Machine-learning estimates, not calculations

When Ta on Hf's site next to interstitial C in HfO2 (space group Pca21) is calculated with ML-estimated HSE, the E_bind (Fermi energy at mid-gap, > 0 is attractive) is 0.1 eV.